1. V3Ir on AlN(0001): ML-DFT (r2SCAN) interface energy 2.82 J m⁻²
2. trigonal Ni₆Cu₂O₉ (P3̄1c, trigonal): ML-PBE0 estimated energy gap 2.47 eV